{"compound": "Bi1 Zn2", "space_group": "R-3", "method": "ML-r2SCAN+rVV10", "average linear thermal expansivity at T = 300 K [ppm/K]": 21.1}
{"compound": "N3 Os1 Tc5", "space_group": "R3m", "method": "ML-r2SCAN, quasi-harmonic to first order", "α_V/3 at 300 K (r2SCAN) [ppm/K]": 5.5}
{"compound": "C2 V3 Zn1", "space_group": "P63/mmc", "method": "ML-r2SCAN, quasi-harmonic to first order", "α_V/3 at 300 K (r2SCAN) [ppm/K]": 7.5}
{"compound": "C14 Sc9 V6", "space_group": "Pnna", "method": "ML-r2SCAN, quasi-harmonic to first order", "α_V/3 at 300 K (r2SCAN) [ppm/K]": 6.7}
{"compound": "At1 H1 O6 Sr2", "space_group": "P1", "method": "ML-r2SCAN, quasi-harmonic to first order", "α_V/3 at 300 K (r2SCAN) [ppm/K]": 17.6}
{"compound": "As1 Mg1 N1 Si1", "space_group": "Cc", "method": "ML-DFT (r2SCAN)", "average linear thermal expansivity at T = 300 K [ppm/K]": 4.6}
{"compound": "Mo1 O6 Sc2", "space_group": "Cm", "method": "ML-r2SCAN, quasi-harmonic to first order", "α_V/3 at 300 K (r2SCAN) [ppm/K]": 7.5}
{"compound": "Al1 Sb2 Sc6", "space_group": "Cmmm", "method": "ML-r2SCAN, quasi-harmonic to first order", "α_V/3 at 300 K (r2SCAN) [ppm/K]": 11.4}
{"compound": "Sr4TeSe3", "space_group": "P-43m", "method": "ML-r2SCAN+rVV10", "average linear thermal expansivity at T = 300 K [ppm/K]": 6.6}
{"compound": "Cu1 Li1 S2", "space_group": "Cccm", "method": "ML-r2SCAN+rVV10, quasi-harmonic to first order", "α_V/3 at 300 K (r2SCAN) [ppm/K]": 24.0}
{"compound": "Ag4 Ca6 Cu9 Sc2 Sn3", "space_group": "Fmm2", "method": "ML-r2SCAN, quasi-harmonic to first order", "α_V/3 at 300 K (r2SCAN) [ppm/K]": 17.1}
{"compound": "Ge1 In1 Mg1", "space_group": "P-6m2", "method": "ML-DFT (r2SCAN)", "average linear thermal expansivity at T = 300 K [ppm/K]": 22.1}